Machine-learning estimates, not calculations

When hexagonal MgTe(10-10) on an orthorhombic BaSiO3(001) substrate is calculated with estimated r2SCAN+rVV10, the work of interfacial separation is 0.63 J/m^2.
We ran estimated r2SCAN+rVV10 on cubic LiZn(110) on a hexagonal SrAs(10-10) substrate (remark: this method failed a lab check: work of separation) and found that its work of interfacial separation is 1.27 J/m^2.
When Hf(0001) on top of bixbyite-type In2O3(110) is calculated with estimated r2SCAN+rVV10 (remark: this method failed a lab check: a work of adhesion's change between two substrates), the work of separation (WoS) is 4.05 J/m^2.
When AgMg(110) on top of LaInO3(010) is calculated with estimated r2SCAN+rVV10 (remark: this method failed a lab check: a work of adhesion's change between two substrates), the work of separation (WoS) is 2.57 J/m^2.
When P21/m ZrSe3(001) on P4/nmm AcOCl(001) is calculated with estimated r2SCAN+rVV10, the work of interfacial separation is 0.34 J/m^2.
When Fe(110) on top of W-terminated W2B(001) is calculated with estimated r2SCAN+rVV10 (remark: this method has passed no lab check, and failed one on pairs that react), the work of separation (WoS) is 5.65 J/m^2.
We ran estimated r2SCAN+rVV10 on cubic TiTc(110) on a cubic KBr(110) substrate (remark: this method failed a lab check: work of separation) and found that its work of interfacial separation is 0.46 J/m^2.
We ran estimated r2SCAN+rVV10 on cubic Au(111) on an orthorhombic OsP2(010) substrate (remark: this method failed a lab check: work of separation) and found that its work of interfacial separation is 2.21 J/m^2.
We ran estimated r2SCAN+rVV10 on tetragonal HfSiS(001) on a hexagonal Be(10-11) substrate and found that its work of interfacial separation is 0.55 J/m^2.
We ran estimated r2SCAN+rVV10 on tetragonal MnAl(001) on a tetragonal BaNb4O6(001) substrate and found that its work of interfacial separation is 1.86 J/m^2.
When tetragonal Pt2Si(112) on a hexagonal Ru(10-10) substrate is calculated with estimated r2SCAN+rVV10, the work of interfacial separation is 4.73 J/m^2.
When orthorhombic ZrSi(010) on an orthorhombic Ca2Al2O5(110) substrate is calculated with estimated r2SCAN+rVV10 (remark: this method failed a lab check: work of separation), the work of interfacial separation is 1.02 J/m^2.